ML-r2SCAN meta-GGA gives Fe3GePtRh3 in P-1 an ε″ (interband, 1.25 eV) of 31.
ML-r2SCAN meta-GGA predicts that Bi2CO in R-3m has an ε″ (interband, 1.25 eV) of 8.
ML-r2SCAN meta-GGA gives Zr6PdTe2 in P-62m an ε″ (interband, 1.25 eV) of 34.
ML-r2SCAN meta-GGA predicts that TiZn2 in Cmmm has an ε″ (interband, 1.25 eV) of 28.
ML-r2SCAN meta-GGA gives YZr2ZnC in P4/mmm an ε″ (interband, 1.25 eV) of 15.
ML-r2SCAN meta-GGA gives Ba3PtGe3 in C2/m an ε″ (interband, 1.25 eV) of 13.
ML-r2SCAN meta-GGA predicts that Nb3Ta8Mo in P3m1 has an ε″ (interband, 1.25 eV) of 31.
ML-r2SCAN meta-GGA gives CuLaGe2 in Pnma an ε″ (interband, 1.25 eV) of 27.
ML-r2SCAN meta-GGA predicts that Pa2O4Pd in R-3m has an ε″ (interband, 1.25 eV) of 4.9.
ML-r2SCAN meta-GGA gives HfNi3Ga2 in P4/mmm an ε″ (interband, 1.25 eV) of 18.
ML-r2SCAN meta-GGA gives La2Au3In in Fmmm an ε″ (interband, 1.25 eV) of 24.
ML-r2SCAN meta-GGA gives K2Na14Hf in R-3m an ε″ (interband, 1.25 eV) of 9.